Estimated by a model fitted to DFT

## Fd-3m YPt2(111) on P6/mmm CoSn(0001)
surrogate r²SCAN+rVV10 results
work of separation: 3.52 J/m^2

## rhombohedral Al₆Ge₅(101̄1) covered by α2-Ti₃Al(0001)
surrogate r²SCAN+rVV10 results
remark: this method failed a lab check: work of separation
work of separation: 3.01 J/m^2

## orthorhombic CsS(011) covered by tetragonal CuAu(001)
surrogate r²SCAN+rVV10 results
remark: this method failed a lab check: work of separation
work of separation: 1.25 J/m^2

## β′-NbRu(111) covered by rhombohedral NiS(112̄0)
surrogate r²SCAN+rVV10 results
work of separation: 3.37 J/m^2

## orthorhombic LaYO₃(100) covered by cubic TmAu(110)
surrogate r²SCAN+rVV10 results
remark: this method failed a lab check: work of separation
work of separation: 1.78 J/m^2

## orthorhombic BaSiN₂(010) covered by CrB-type TaB(111)
surrogate r²SCAN+rVV10 results
remark: this method failed a lab check: work of separation
work of separation: 0.79 J/m^2

## hexagonal TaB₂(0001) covered by hexagonal Ru(101̄1)
surrogate r²SCAN+rVV10 results
work of separation: 5.98 J/m^2

## L21 Co₂FeAl(100) covered by L12 Ni₃Si(100)
surrogate r²SCAN+rVV10 results
work of separation: 4.4 J/m^2

## Fm-3m Ag(100) on P63/mmc CrSb(0001)
surrogate r²SCAN+rVV10 results
work of separation: 1.79 J/m^2

## hexagonal Zr₃Al₃C₅(0001) covered by hexagonal AuSn(0001)
surrogate r²SCAN+rVV10 results
work of separation: 2.19 J/m^2

## cubic CaS(100) covered by tetragonal Ta₂Si(101)
surrogate r²SCAN+rVV10 results
remark: this method failed a lab check: work of separation
work of separation: 1.34 J/m^2

## rhombohedral Ba₂NF(101̄4) covered by defect chalcopyrite ZnAl₂Se₄(001)
surrogate r²SCAN+rVV10 results
work of separation: 1.57 J/m^2